Machine-learning estimates, not calculations

Compound; Space group; Case; Method; Migration barrier [eV]
C; Fd-3m; Ba migration by the vacancy mechanism, diamond-cubic, on C's site, paired with a vacancy of C, charge +2; estimated r2SCAN; 9.19